Nb2Te4O13 (Pc, monoclinic) was studied in ML-r2SCAN shifted to the HSE06 gap, where its Abbe number equals 21.2.